Q: What does ML-r2SCAN with hybrid band edges give for amorphous Ta0.9Lu0.1O2.4 on SiGe3 (remark: a learned potential made the glass; this method failed a lab check)?
A: The electron barrier height is 1.31 eV.

Task: estimate the ML-r2SCAN result for monoclinic CeTl2NaF6 (C2/c).
Answer: predicted band gap 0.91 eV